# Estimates from a network trained on simulations for known or invented materials

Calculations on tetragonal Sc4VZn2Fe5Ni2B14 [I4/mmm, no. 139] with ML-r²SCAN yield an elastic shear modulus of 143 GPa.

With ML-r²SCAN+rVV10, we obtain for NiSi(111) with an In(101) overlayer (remark: this method failed a lab check) a work of separation W_sep of 1.83 J/m^2.

With ML-r²SCAN, without spin-orbit coupling, averaged at 300 K, over all directions, we obtain for SrLa2Bi3TeO8 [P1] a mean hole effective mass mh* of 2.66 mₑ.

With an ML model of a dielectric-dependent hybrid with spin–orbit coupling, we obtain for the interface of NaSbO3 with BaTiO3, (001) orientation, at the in-plane lattice constant of KTa0.25Nb0.75O3 (remark: this method failed a lab check) a band offset VBM(NaSbO3) − VBM(BaTiO3) of -0.86 eV.

With ML-r²SCAN, we obtain for tetragonal KSiBO4 [I-4, no. 82] a total (electronic + ionic) dielectric constant of 5.91.

Calculations on triclinic Sc3Mn5Mo2Pd3Pt3 [P-1, no. 2] with ML-r²SCAN yield a bulk modulus of 139 GPa.

With ML-r²SCAN on a learned potential's paths, we obtain for diffusion of interstitial Sc in cubic Sc3Si [Pm-3n, no. 223] (path: the easiest) an E_mig of 0.18 eV.

Calculations on amorphous SiO2/HfO2 with an oxide layer of 75% Ca and 25% Zr with ML-r²SCAN (remark: a learned potential made the glass; this method failed a lab check; the HfO2 is largely crystalline) yield a threshold-voltage change (ΔVTH) of -0.691 V.

With ML-RPBE, we obtain for the (310) face of cubic PrPt3S4 [Pm-3n, no. 223] a work function of 4.58 eV.

With ML-r²SCAN+rVV10, we obtain for a-Ti0.51La0.35Hf0.14O1.825 (remark: a learned potential made the glass) an elastic modulus (E) of 105 GPa.

Calculations on KBa2CaTi2Ta2O12 [P4/nmm] with ML-r²SCAN yield an elastic shear modulus of 111 GPa.

With an ML model of a learned potential, we obtain for a-Si0.33Al0.33Sr0.24Ti0.1OxNy (N/(N+O) = 0.25) a mass density (ρ) of 3.31 g/cm^3.

With ML-RPBE, we obtain for the (010) surface of TiO(NO3)2 [Cmc21] a DFT-RPBE CO adsorption energy of -0.15 eV.

With ML-r²SCAN+U, we obtain for triclinic TiNbBrO6 [P-1, no. 2] a bulk modulus of 76 GPa.

Calculations on the (011) face of orthorhombic CsCaRhF6 [Imma, no. 74] with ML-r²SCAN yield a VBM depth below vacuum of 4.58 eV.

Calculations on rhombohedral Cs2NdYCu2Te6 [R-3, no. 148] with ML-r²SCAN (remark: 4f levels left out) yield a predicted electronic band gap of 0.00 eV.

With ML-r²SCAN+rVV10, quasi-harmonic to first order, we obtain for rhombohedral LiBe4P3 [R-3m, no. 166] a r²SCAN orientation-averaged coefficient of linear thermal expansion at 300 K of 16.3 ppm/K.

With ML-r²SCAN+rVV10, we obtain for amorphous Zn50Ge27In16Se7 oxide (remark: a learned potential made the glass) an elastic modulus (E) of 84 GPa.

With ML-HSE, we obtain for monoclinic C10H10I2N2O4 [P21/c, no. 14] a predicted electronic band gap of 3.51 eV.

With ML-GGA-PBEsol, we obtain for Y5Zr3Ni16Bi12 [P-62m] an intrinsic resistivity at 300 K of 88 μΩ cm.

With ML-r²SCAN+rVV10, we obtain for a-Hf0.87Al0.13OxNy (N/(N+O) = 0.3) (remark: a learned potential made the glass) a mass density (ρ) of 9.28 g/cm^3.

With ML-r²SCAN+rVV10, we obtain for a-As31Sb23Se13Te33 (remark: a learned potential made the glass) an elastic modulus (E) of 21.3 GPa.

With ML-r²SCAN, we obtain for Sc3Ga5O12 [Ia-3d] a total (electronic + ionic) dielectric constant of 20.4.

With ML-r²SCAN with hybrid band edges, we obtain for a-Ba0.7Mg0.3O/GaN (remark: a learned potential made the glass; this method failed a lab check) a conduction band offset (Ba0.7Mg0.3O1 relative to GaN) of 1.07 eV.

With ML-r²SCAN with HSE06 band edges, we obtain for a Zr vacancy defect (v_Zr) in orthorhombic Tl2ZrO5 [Pnma, no. 62] (remark: further charges may be stable) an E(−/0) - E_VBM of 1.36 eV.

With ML-r²SCAN with HSE06 band edges, we obtain for PtSn4 on AlGaN2(000-1) (remark: this method failed a lab check) an electron Schottky barrier of 2.26 eV.

Calculations on the (116) face of tetragonal CsAu2Ge2 [I4/mmm, no. 139] with ML-r²SCAN+rVV10 yield a work function of 3.24 eV.

With ML-r²SCAN+rVV10, we obtain for monoclinic Tl3Sn2PaSe6 [Cm, no. 8] a hole eff. mass of 0.72 mₑ.

Calculations on rhombohedral Pb2Hf7O16 [R-3, no. 148] with ML-r²SCAN yield a hole eff. mass of 2.87 mₑ.

Calculations on monoclinic Hf3Mg4NbCo2P4N5 [P21/c, no. 14] with ML-r²SCAN yield an elastic shear modulus of 101 GPa.

With ML-r²SCAN+rVV10, we obtain for orthorhombic KRbCdSnO4 [I222, no. 23] an isotropic average of the lattice thermal conductivity tensor at 300 K without isotopic disorder (phonon Boltzmann equation, r2SCAN meta-GGA) of 1.40 W/m·K.

With ML-r²SCAN0, we obtain for rhombohedral LuSc(BO3)2 [R-3, no. 148] a total (electronic + ionic) dielectric constant of 11.2.